Estimates, from a fitted model

For each compound: ML-estimated elastic constant C11 [GPa]; ML-estimated formation energy [eV/atom]
As0.1C0.9: 395 0.23
hexagonal Y0.24Tb0.76 [P6_3/mmc]: 68 -0.08
HfCrMo: 262 -0.05
CuAl0.6Cr0.4O2: 269 -2.1
hexagonal SeO [P6_3/mmc]: 33.3 -0.53
CaNi3O4: 306 -1.7
Ni0.77Fe0.23: 244 -0.10
MgZn6Si4O15: 164 -2.6